Machine-learning estimates for known or invented materials.

[ML-RPBE] La2Ir(001) surface (Pnma, No. 62): adsorption energy of OH by RPBE = -1.89 eV
[ML-r²SCAN+rVV10] amorphous hafnium tantalum gallium oxide (Hf0.42Ta0.35Ga0.23O2.06) (remark: a learned potential made the glass): density = 7.95 g/cm³
[an ML model of a dielectric-dependent hybrid + SOC] interface of PbTiO3 with Ba0.5Pb0.5TiO3, strained to BaZr0.75Hf0.25O3 (001) (remark: this method failed a lab check): electron barrier from the first layer into the second = -0.03 eV
[ML-DFT-r2SCAN] YCo9Si2Pt3Rh17(102) surface (P4/nmm, No. 129): surface energy = 2.18 J/m2